Y₄GaS₃ (Pm-3m) / ML-r²SCAN / plasma energy ħω_p (r2SCAN) 3.47 eV
SrMg₆Sn₆ (Immm) / ML-r²SCAN / Drude plasma energy ħΩ_p 4.11 eV